Properties predicted by machine learning for real and hypothetical materials:

ML-r2SCAN run on IrNi4Zr (F-43m), Ir–Zr exchange defect, charge: 0 finished: formation energy of a close antisite pair = 1.8 eV
ML-r²SCAN+rVV10 run on InLaF6 (Fm-3m) (remark: without LO-TO splitting) finished: highest Γ-point phonon frequency = 583 cm-1
ML-r²SCAN on a learned potential's paths run on PtZr6Se2 (P-62m), Se vacancy diffusion, path: the easiest finished: migration barrier = 1.7 eV
ML-r2SCAN run on Re3HS4 (C2/m), T = 300 K finished: isotopically pure lattice thermal conductivity = 9 W/m-K
ML-HSE06 run on Ag2In2O3S (P21), Ag vacancy (remark: further charges may be stable) finished: (0/-) charge transition level above the VBM = 0.3 eV
ML-r2SCAN run on Ni4Ti (Imma) finished: Drude plasma energy ħΩ_p = 2.5 eV
ML-r²SCAN+rVV10 run on Cr2GaBiS6 (P21/m), T = 300 K finished: isotopically pure lattice thermal conductivity = 7 W/m-K
ML-r2SCAN run on Bi14O36Te5 (C2) finished: predicted E_g = 2.5 eV